Machine-learning estimates, not calculations

{"formula": "Sm(0001) (P6_3/mmc) on a Ru7B3(0001) (P6_3mc) substrate", "xc": "surrogate r2SCAN+rVV10", "W_sep [J/m²]": 4.6}
{"formula": "Sn(101) (I4_1/amd) on a MoP(0001) (P-6m2) substrate", "xc": "surrogate r2SCAN+rVV10", "W_sep [J/m²]": 4}
{"formula": "ZrB12(100) (Fm-3m) on a Nb3Al2C(100) (P4_132) substrate", "xc": "surrogate r2SCAN+rVV10", "W_sep [J/m²]": 4.6}
{"formula": "Y5Ge3(10-10) (P6_3/mcm) on a PbSe(110) (Fm-3m) substrate", "xc": "surrogate r2SCAN+rVV10", "remark": "this method failed a lab check: work of separation", "W_sep [J/m²]": 2}
{"formula": "Mo3Ge(110) (Pm-3n) on an Al2O3(01-12) (R-3c) substrate", "xc": "surrogate r2SCAN+rVV10", "remark": "this method failed a lab check: work of separation", "W_sep [J/m²]": 2}
{"formula": "Pmmn Cu3Sn(001) on Pnma PdSi(011)", "xc": "surrogate r2SCAN+rVV10", "W_sep [J/m²]": 2}
{"formula": "TaN(11-20) (P-6m2) on a Xe(111) (Fm-3m) substrate", "xc": "surrogate r2SCAN+rVV10", "remark": "this method failed a lab check: work of separation", "W_sep [J/m²]": 0.1}
{"formula": "SrF2(110) (Fm-3m) on a ScVO4(101) (I4_1/amd) substrate", "xc": "surrogate r2SCAN+rVV10", "W_sep [J/m²]": 0.9}